{"formula": "interface of Sr₀.₅Pb₀.₅ZrO₃ with PbSnO₃ grown on CaTiO₃(001)", "xc": "an ML model of a dielectric-dependent hybrid + SOC", "remark": "this method failed a lab check", "conduction band offset of PbSnO₃ with respect to Sr₀.₅Pb₀.₅ZrO₃ [eV]": -1.2}
{"formula": "PbTiO3/La0.5Bi0.5Al0.25In0.75O3 on SrTiO3(001)", "xc": "an ML model of a dielectric-dependent hybrid + SOC", "remark": "this method failed a lab check", "valence band offset of PbTiO₃ with respect to La₀.₅Bi₀.₅Al₀.₂₅In₀.₇₅O₃ [eV]": 0.3}